{"formula": "CdSiAs2(110)/Mg2SiO4(010) heterojunction, coincidence cell 2", "xc": "ML-r2SCAN+rVV10 with HSE06 band edges", "valence offset (film less substrate) [eV]": 3.53}
{"formula": "RbLuSe2(10-14)/CaCN2(11-20) heterojunction, coincidence cell 2", "xc": "ML-r2SCAN+rVV10 with HSE06 band edges", "valence offset (film less substrate) [eV]": 1.05}
{"formula": "NdScO3(100)/YAlO3(001) heterojunction", "xc": "ML-r2SCAN+rVV10 with HSE06 band edges", "remark": "4f levels left out", "valence offset (film less substrate) [eV]": 0.10}
{"formula": "NaF(100)/B(01-12) heterojunction", "xc": "ML-r2SCAN+rVV10 with HSE06 band edges", "valence offset (film less substrate) [eV]": -5.70}
{"formula": "RbIO3(11-20)/ThOS(001) heterojunction", "xc": "ML-r2SCAN+rVV10 with HSE06 band edges", "valence offset (film less substrate) [eV]": -1.54}
{"formula": "GdNbO4(010)/CuAlS2(101) heterojunction", "xc": "ML-r2SCAN+rVV10 with HSE06 band edges", "remark": "4f levels left out", "valence offset (film less substrate) [eV]": -3.08}
{"formula": "Ba3V2O8(01-12)/CeO2(110) heterojunction", "xc": "ML-r2SCAN+rVV10 with HSE06 band edges", "valence offset (film less substrate) [eV]": -0.61}
{"formula": "Fm-3m CaO(100) on F-43m LiAlSi(110)", "xc": "ML-r2SCAN+rVV10 with HSE06 band edges", "valence offset (film less substrate) [eV]": -3.48}
{"formula": "hexagonal CdS(10-10)/InSb(110) heterojunction", "xc": "ML-r2SCAN+rVV10 with HSE06 band edges", "valence offset (film less substrate) [eV]": -1.61}
{"formula": "NaF(100)/LiC(101) heterojunction", "xc": "ML-r2SCAN+rVV10 with HSE06 band edges", "valence offset (film less substrate) [eV]": -2.68}
{"formula": "Ge4As2Te7(0001)/GaP(110) heterojunction", "xc": "ML-r2SCAN+rVV10 with HSE06 band edges", "valence offset (film less substrate) [eV]": 0.75}
{"formula": "Ga2AsP(112) [zincblende (110)]/BaCu2Se2(001) heterojunction", "xc": "ML-r2SCAN+rVV10 with HSE06 band edges", "valence offset (film less substrate) [eV]": -0.02}
{"formula": "Fm-3m PbSe(110) on F-43m SiGe(110)", "xc": "ML-r2SCAN+rVV10 with HSE06 band edges", "valence offset (film less substrate) [eV]": -0.40}
{"formula": "CaTe(100)/AgAlO2(10-10) heterojunction", "xc": "ML-r2SCAN+rVV10 with HSE06 band edges", "valence offset (film less substrate) [eV]": 2.08}
{"formula": "SnF3(111)/Si(110) heterojunction", "xc": "ML-r2SCAN+rVV10 with HSE06 band edges", "valence offset (film less substrate) [eV]": -2.23}
{"formula": "KErS2(0001)/cubic LaAlO3(110) heterojunction", "xc": "ML-r2SCAN+rVV10 with HSE06 band edges", "remark": "4f levels left out", "valence offset (film less substrate) [eV]": 4.16}
{"formula": "CoCr2O4(111)/LiF(100) heterojunction", "xc": "ML-r2SCAN+rVV10 with HSE06 band edges", "valence offset (film less substrate) [eV]": 3.93}
{"formula": "PbClF(001)/BaMoO4(001) heterojunction, coincidence cell 2", "xc": "ML-r2SCAN+rVV10 with HSE06 band edges", "valence offset (film less substrate) [eV]": 0.62}
{"formula": "K2S(110)/RuSi(100) heterojunction", "xc": "ML-r2SCAN+rVV10 with HSE06 band edges", "valence offset (film less substrate) [eV]": -1.97}
{"formula": "Ia-3 Mg3P2(110) on Fd-3m ZnGa2O4(100)", "xc": "ML-r2SCAN+rVV10 with HSE06 band edges", "valence offset (film less substrate) [eV]": 2.63}
{"formula": "CaSnF6(01-12)/trigonal SiO2(10-10) heterojunction", "xc": "ML-r2SCAN+rVV10 with HSE06 band edges", "valence offset (film less substrate) [eV]": -1.40}
{"formula": "monoclinic Ga2O3(100)/ScAlO3(100) heterojunction", "xc": "ML-r2SCAN+rVV10 with HSE06 band edges", "valence offset (film less substrate) [eV]": 0.14}
{"formula": "KF(100)/Ca2Si(011) heterojunction", "xc": "ML-r2SCAN+rVV10 with HSE06 band edges", "valence offset (film less substrate) [eV]": -7.07}
{"formula": "P-3m1 CaMg2As2(10-11) on Pm-3m KMgF3(100)", "xc": "ML-r2SCAN+rVV10 with HSE06 band edges", "valence offset (film less substrate) [eV]": 6.31}
{"formula": "F-43m TbNiSb(100) on P-4m2 HgCdTe2(100) [zincblende (110)], fit 3", "xc": "ML-r2SCAN+rVV10 with HSE06 band edges", "remark": "4f levels left out", "valence offset (film less substrate) [eV]": 0.70}
{"formula": "InNbO4(11-1)/TiO2(110) [P4_2/mnm] heterojunction, coincidence cell 3", "xc": "ML-r2SCAN+rVV10 with HSE06 band edges", "valence offset (film less substrate) [eV]": -0.60}
{"formula": "Na2Se(111)/MgB9N(0001) heterojunction", "xc": "ML-r2SCAN+rVV10 with HSE06 band edges", "valence offset (film less substrate) [eV]": -1.19}
{"formula": "BeO(10-10)/cubic LaAlO3(100) heterojunction, coincidence cell 2", "xc": "ML-r2SCAN+rVV10 with HSE06 band edges", "valence offset (film less substrate) [eV]": -0.33}
{"formula": "P-3m1 ZrSe2(0001) on Fm-3m YN(100), fit 2", "xc": "ML-r2SCAN+rVV10 with HSE06 band edges", "valence offset (film less substrate) [eV]": -0.32}
{"formula": "Fm-3m BaO(100) on Cmcm CaPtO3(010)", "xc": "ML-r2SCAN+rVV10 with HSE06 band edges", "valence offset (film less substrate) [eV]": 0.33}
{"formula": "Na4OI2(001)/Bi2Se3(0001) heterojunction", "xc": "ML-r2SCAN+rVV10 with HSE06 band edges", "valence offset (film less substrate) [eV]": 0.19}
{"formula": "Na2PtO2(010)/CaMoO4(101) heterojunction", "xc": "ML-r2SCAN+rVV10 with HSE06 band edges", "valence offset (film less substrate) [eV]": 2.99}